{"compound": "CuIn2B4O10", "space_group": "P21/c", "method": "ML-DFT-r2SCAN", "remark": "without LO-TO splitting", "top zone-centre optical mode [cm-1]": 1183}
{"compound": "ZrAl₂SrO₆", "space_group": "C2/c", "method": "ML-DFT-r2SCAN", "remark": "without LO-TO splitting", "top zone-centre optical mode [cm-1]": 881}
{"compound": "LiLuTi2O6", "space_group": "R3", "method": "ML-DFT-r2SCAN", "remark": "without LO-TO splitting", "top zone-centre optical mode [cm-1]": 753}
{"compound": "Ca8V4Ir2SeSO24", "space_group": "P-1", "method": "ML-r²SCAN+U", "remark": "without LO-TO splitting", "top zone-centre optical mode [cm-1]": 991}
{"compound": "TlNbS₂O₂", "space_group": "Pnnm", "method": "ML-DFT-HSE06", "remark": "without LO-TO splitting", "top zone-centre optical mode [cm-1]": 874}
{"compound": "PuCsCl₄", "space_group": "P2₁/c", "method": "ML-r²SCAN+rVV10", "remark": "without LO-TO splitting", "top zone-centre optical mode [cm-1]": 264}
{"compound": "AgCo₃Se₃S₂", "space_group": "P4/mnc", "method": "ML-r²SCAN+rVV10", "remark": "without LO-TO splitting", "top zone-centre optical mode [cm-1]": 394}
{"compound": "AlSc₂", "space_group": "I4/mcm", "method": "ML-DFT-r2SCAN", "remark": "without LO-TO splitting", "top zone-centre optical mode [cm-1]": 311}
{"compound": "AlInTeSe", "space_group": "R3m", "method": "ML-r²SCAN+rVV10", "remark": "without LO-TO splitting", "top zone-centre optical mode [cm-1]": 388}
{"compound": "Ta₅W₂", "space_group": "P4/mbm", "method": "ML-DFT-r2SCAN", "remark": "without LO-TO splitting", "top zone-centre optical mode [cm-1]": 205}
{"compound": "K3La2V3O12", "space_group": "C2/c", "method": "ML-DFT-r2SCAN", "remark": "without LO-TO splitting", "top zone-centre optical mode [cm-1]": 926}
{"compound": "CdHgMg₂S₄", "space_group": "P4̄2m", "method": "ML-DFT-r2SCAN", "remark": "without LO-TO splitting", "top zone-centre optical mode [cm-1]": 344}
{"compound": "GaFe₄Hf", "space_group": "F4̄3m", "method": "ML-DFT-r2SCAN", "remark": "without LO-TO splitting", "top zone-centre optical mode [cm-1]": 336}
{"compound": "Ca₃Ba₂F₁₀", "space_group": "Pmc2₁", "method": "ML-DFT-r2SCAN", "remark": "without LO-TO splitting", "top zone-centre optical mode [cm-1]": 436}
{"compound": "BaSrCdO3", "space_group": "Imm2", "method": "ML-DFT-r2SCAN", "remark": "without LO-TO splitting", "top zone-centre optical mode [cm-1]": 468}
{"compound": "Cs3K3Ba4Ta2O12", "space_group": "R3", "method": "ML-DFT-r2SCAN", "remark": "without LO-TO splitting", "top zone-centre optical mode [cm-1]": 695}